hexagonal Ce2Sc3Ge3 (space group P63/mcm, no. 193) / ML-r2SCAN meta-GGA / compression modulus 70 GPa